Surrogate-model predictions

1. cubic diiridium phosphide (110) deposited on cubic magnesium aluminate (110): surrogate r2SCAN+rVV10 (remark: this method failed a lab check: work of separation) work per unit area to separate the interface into two free surfaces 1.48 J m-2
2. hexagonal zinc (10-10) deposited on tetragonal nickel fluoride (100): surrogate r2SCAN+rVV10 (remark: this method failed a lab check: work of separation) work per unit area to separate the interface into two free surfaces 0.49 J m-2